Estimated by a model fitted to DFT

[ML-r²SCAN+rVV10] hexagonal beryllium(0001)/orthorhombic vanadium monoboride (111) interface: W_sep = 3.88 J/m^2
[ML-r²SCAN+rVV10] I41md NbAs(103) on Pm-3m Ba3SnO(111): W_sep = 1.67 J/m^2
[ML-r²SCAN+rVV10] cubic TiW(110) [bcc (110)]/hexagonal Pt2Ge(10-10) interface: W_sep = 4.79 J/m^2
[ML-r²SCAN+rVV10] P42/mnm MgF2(100) on P-3m1 Ho2O2Se(01-11): W_sep = 0.74 J/m^2
[ML-r²SCAN+rVV10] Cu3Au-type VIr3(100)/cubic TiW(111) [bcc (111)] interface: W_sep = 5.77 J/m^2
[ML-r²SCAN+rVV10] tetragonal AgLaOS(102)/C54 RuAl2(001) interface: W_sep = 1.46 J/m^2
[ML-r²SCAN+rVV10] cubic silver bromide (110)/tetragonal zinc silicon arsenide (101) interface: W_sep = 0.77 J/m^2
[ML-r²SCAN+rVV10] cubic LaPb3(111)/zircon-type calcium chromate (100) interface (remark: this method failed a lab check: work of separation): W_sep = 1.06 J/m^2
[ML-r²SCAN+rVV10] orthorhombic Sr3GeO(010)/tetragonal Ba4Sb2O(001) interface: W_sep = 0.87 J/m^2
[ML-r²SCAN+rVV10] face-centered cubic lead(110)/rhombohedral RbTmS2(10-14) interface (remark: this method failed a lab check: work of separation): W_sep = 0.56 J/m^2
[ML-r²SCAN+rVV10] tetragonal Ti4O5(001)/hexagonal cobalt(0001) interface: W_sep = 3.16 J/m^2
[ML-r²SCAN+rVV10] MgCu2-type NdPt2(111)/tetragonal pentamolybdenum trisilicide (110) interface: W_sep = 3.52 J/m^2
[ML-r²SCAN+rVV10] CuZn(110) on CaZrO3(001) (orthorhombic perovskite structure) (remark: this method failed a lab check: a work of adhesion's change between two substrates): W_sep = 0.99 J/m^2
[ML-r²SCAN+rVV10] Im-3m Cr(111) on Fm-3m Li2Se(111) (remark: this method failed a lab check: work of separation): W_sep = 1.53 J/m^2
[ML-r²SCAN+rVV10] tetragonal Y2BiO2(103)/cubic hafnium dodecaboride (100) interface: W_sep = 1.75 J/m^2
[ML-r²SCAN+rVV10] F-43m BN(110) on Fm-3m PbS(111): W_sep = 0.43 J/m^2
[ML-r²SCAN+rVV10] Cd(0001) on HfSi2(101) (C49 structure) (remark: this method has passed no lab check, and failed one on pairs that react): W_sep = 1.48 J/m^2
[ML-r²SCAN+rVV10] Fm-3m Co2MnGa(110) on Pm-3m MgAu(110): W_sep = 2.62 J/m^2
[ML-r²SCAN+rVV10] orthorhombic barium zinc oxysulfide (010)/cubic barium zirconate (100) interface: W_sep = 0.63 J/m^2
[ML-r²SCAN+rVV10] Cu3Au-type HfIr3(111)/trigonal SrMg2Sb2(0001) interface (remark: this method failed a lab check: work of separation): W_sep = 2.03 J/m^2
[ML-r²SCAN+rVV10] rhombohedral cadmium chloride (0001)/cubic indium antimonide (110) interface: W_sep = 0.15 J/m^2
[ML-r²SCAN+rVV10] trigonal magnesium iodide (0001)/K2NiF4-type Ba2ZrS4(001) interface: W_sep = 0.24 J/m^2
[ML-r²SCAN+rVV10] Nb(110) on CaZrO3(001) (orthorhombic perovskite structure) (remark: this method failed a lab check: a work of adhesion's change between two substrates): W_sep = 1.96 J/m^2
[ML-r²SCAN+rVV10] tetragonal TiAlN2(001) [rock salt (100)]/rhombohedral Ge4As2Te7(0001) interface (remark: this method failed a lab check: work of separation): W_sep = 1.08 J/m^2